Estimated by a model fitted to DFT

When I4/mmm NbGa3(001) on Fm-3m BaO(100) is calculated with ML-predicted r²SCAN+rVV10 (remark: this method failed a lab check: work of separation), the interface separation energy is 1.31 J/m^2. We ran ML-predicted r²SCAN+rVV10 on HfSi2(001) deposited on CaCN2(01-12) (remark: this method failed a lab check: work of separation) and found that its interface separation energy is 0.9 J/m^2. When V(110) deposited on KLaO2(0001) is calculated with ML-predicted r²SCAN+rVV10 (remark: this method failed a lab check: work of separation), the interface separation energy is 0.43 J/m^2. When PtIn2(110) deposited on Pd2Ge(11-21) is calculated with ML-predicted r²SCAN+rVV10, the interface separation energy is 2.13 J/m^2. We ran ML-predicted r²SCAN+rVV10 on Rh(111) deposited on Sb2Te3(0001) (remark: this method failed a lab check: work of separation) and found that its interface separation energy is 1.9 J/m^2. When Fm-3m Cu(110) on Pa-3 CuS2(110) is calculated with ML-predicted r²SCAN+rVV10, the interface separation energy is 2.06 J/m^2. When Hf5Ge3(10-11) deposited on TlBr(110) is calculated with ML-predicted r²SCAN+rVV10 (remark: this method failed a lab check: work of separation), the interface separation energy is 1.2 J/m^2. We ran ML-predicted r²SCAN+rVV10 on InGaO3(10-12) deposited on BaAu2O4(100) and found that its interface separation energy is 1.63 J/m^2. We ran ML-predicted r²SCAN+rVV10 on Fm-3m Li2Te(111) on P63/mmc LiO(10-10) and found that its interface separation energy is 0.52 J/m^2. When ErAs(100) deposited on Li2S(110) is calculated with ML-predicted r²SCAN+rVV10 (remark: this method failed a lab check: work of separation), the interface separation energy is 0.63 J/m^2. When YNi2(111) deposited on Si2N2O(010) is calculated with ML-predicted r²SCAN+rVV10 (remark: this method failed a lab check: work of separation), the interface separation energy is 3.51 J/m^2. We ran ML-predicted r²SCAN+rVV10 on Al(110) deposited on BaSiO3(001) (remark: this method failed a lab check: work of separation) and found that its interface separation energy is 0.81 J/m^2. We ran ML-predicted r²SCAN+rVV10 on AlSb(100) deposited on Ba2PbO4(001) and found that its interface separation energy is 1.75 J/m^2. When LiPb(11-20) deposited on Cu(100) is calculated with ML-predicted r²SCAN+rVV10, the interface separation energy is 1.93 J/m^2. When YGa2(11-20) deposited on Pm(0001) is calculated with ML-predicted r²SCAN+rVV10, the interface separation energy is 2.36 J/m^2. We ran ML-predicted r²SCAN+rVV10 on Cmc21 Si2N2O(110) on P3121 BeF2(10-10) and found that its interface separation energy is 2.69 J/m^2.